# Output of a DFT surrogate for known or invented materials

crystalline Mo3WN4 on amorphous Al2O3 by ML-r²SCAN (remark: a learned potential made the glass; this method failed a lab check) => metal gate effective work function 4.26 eV
a-HfSiO₄–IrAl interface by ML-r²SCAN (remark: a learned potential made the glass; this method failed a lab check) => metal gate effective work function 4.34 eV